Machine-learning estimates, not calculations

estimated r2SCAN+rVV10 run on cubic Pt (110)/hexagonal WC (11-20) interface finished: work of separation W_sep = 5.16 J m-2
estimated r2SCAN+rVV10 run on cubic ScAuSn (110)/monoclinic La2SiO5 (010) interface finished: work of separation W_sep = 1.36 J m-2
estimated r2SCAN+rVV10 run on cubic Pd13Te3 (111)/trigonal Sc2C (0001) interface finished: work of separation W_sep = 3.7 J m-2
estimated r2SCAN+rVV10 run on rhombohedral KDyS2 (0001)/rhombohedral RbLaSe2 (0001) interface finished: work of separation W_sep = 0.83 J m-2
estimated r2SCAN+rVV10 run on I41/amd HfSiO4(100) on F-43m BeS(111)A finished: work of separation W_sep = 1.21 J m-2
estimated r2SCAN+rVV10 run on rhombohedral RbHoSe2 (11-20)/rhombohedral KYS2 (0001) interface finished: work of separation W_sep = 0.33 J m-2
estimated r2SCAN+rVV10 run on monoclinic MnPS3 (001)/tetragonal TbVO4 (110) interface finished: work of separation W_sep = 0.37 J m-2
estimated r2SCAN+rVV10 run on P213 PtAl(100) on F-43m NiMnSb(111) finished: work of separation W_sep = 3.03 J m-2
estimated r2SCAN+rVV10 run on Fe (110) deposited on C (0001) (graphite type) (remark: this method failed its lab check) finished: work of separation W_sep = 0.62 J m-2
estimated r2SCAN+rVV10 run on trigonal Co2AlSi2 (11-20)/cubic HfN (100) interface finished: work of separation W_sep = 2.53 J m-2
estimated r2SCAN+rVV10 run on tetragonal Pt3Ge (101)/cubic Ca (100) interface finished: work of separation W_sep = 2.91 J m-2
estimated r2SCAN+rVV10 run on I-42d ZnSiAs2(110) on Fm-3m RbBr(110) finished: work of separation W_sep = 0.26 J m-2
estimated r2SCAN+rVV10 run on Cd(0001) on NaF(110) (rock salt structure) (remark: this method failed a lab check: a work of adhesion's change between two substrates) finished: work of separation W_sep = 0.45 J m-2
estimated r2SCAN+rVV10 run on cubic Co (100)/rhombohedral YI3 (0001) interface (remark: this method failed a lab check: work of separation) finished: work of separation W_sep = 0.43 J m-2
estimated r2SCAN+rVV10 run on P63/mmc Re(0001) on Pnma Ru2Si(010) finished: work of separation W_sep = 5.28 J m-2
estimated r2SCAN+rVV10 run on tetragonal InGaAs2 (112) [zincblende (110)]/orthorhombic SrHfO3 (001) interface finished: work of separation W_sep = 1.31 J m-2
estimated r2SCAN+rVV10 run on hexagonal C (0001)/trigonal GaAsO4 (0001) interface (remark: this method failed a lab check: work of separation) finished: work of separation W_sep = 0.35 J m-2
estimated r2SCAN+rVV10 run on Be (0001) deposited on antifluorite-structured Li2O (111) (remark: this method failed a lab check: a work of adhesion's change between two substrates) finished: work of separation W_sep = 0.63 J m-2
estimated r2SCAN+rVV10 run on orthorhombic SrSn (001)/rhombohedral HgIn (01-12) interface finished: work of separation W_sep = 1.18 J m-2
estimated r2SCAN+rVV10 run on P4/mmm CoPt(001) on I41md TaP(103) finished: work of separation W_sep = 4.12 J m-2
estimated r2SCAN+rVV10 run on cubic SrMg (110)/orthorhombic CaZrO3 (010) interface (remark: this method failed a lab check: work of separation) finished: work of separation W_sep = 0.98 J m-2
estimated r2SCAN+rVV10 run on Cmcm YGe(001) on P6/mmm BaAg5(11-21) finished: work of separation W_sep = 1.58 J m-2
estimated r2SCAN+rVV10 run on Pmn21 TaIrTe4(001) on P-3m1 Er2O2Se(0001) (remark: this method failed a lab check: work of separation) finished: work of separation W_sep = 0.42 J m-2